Surrogate-model predictions

crystal & method & remark & result \\
\hline
SrTe (100) [Fm-3m]/Gd3NbO7 (010) [Cmcm] junction & ML-predicted r2SCAN+rVV10 & - & separation work 0.57 J/m2 \\
ZrTe3 (001) [P21/m]/TiAl3 (101) [I4/mmm] junction & ML-predicted r2SCAN+rVV10 & - & separation work 1.31 J/m2 \\
In(101) on B-ended NbB2(0001) (aluminium diboride structure) & ML-predicted r2SCAN+rVV10 & this method has passed no lab check, and failed one on pairs that react & ideal work of separation (W_sep) 1.79 J/m2 \\
NbC (100) [Fm-3m]/CaSnO3 (001) [Pnma] junction & ML-predicted r2SCAN+rVV10 & this method failed a lab check: work of separation & separation work 1.83 J/m2 \\
Ga3PO7 (11-20) [R3m]/NaI (100) [Fm-3m] junction & ML-predicted r2SCAN+rVV10 & - & separation work 1.03 J/m2 \\
Re (0001) [P63/mmc]/FeNi (101) [P4/mmm] junction & ML-predicted r2SCAN+rVV10 & - & separation work 4.91 J/m2 \\
P42/mnm MnO2(101) on P21/c La2Si2O7(001) & ML-predicted r2SCAN+rVV10 & - & separation work 1.58 J/m2 \\
TiSe (10-10) [P63/mmc]/Rb2Se (111) [Fm-3m] junction & ML-predicted r2SCAN+rVV10 & this method failed a lab check: work of separation & separation work 0.17 J/m2 \\
P63/mcm Zr5Ge3(10-10) on F-43m ThNiSn(110) & ML-predicted r2SCAN+rVV10 & this method failed a lab check: work of separation & separation work 2.87 J/m2 \\
Zr5Te6 (11-20) [P-3m1]/ThNi2 (0001) [P6/mmm] junction & ML-predicted r2SCAN+rVV10 & - & separation work 2.89 J/m2 \\
GaAs (110) [F-43m]/Ba2MgWO6 (100) [Fm-3m] junction & ML-predicted r2SCAN+rVV10 & - & separation work 0.64 J/m2 \\
Pd5B2 (201) [C2/c]/K3As (10-11) [P63/mmc] junction & ML-predicted r2SCAN+rVV10 & this method failed a lab check: work of separation & separation work 1.37 J/m2 \\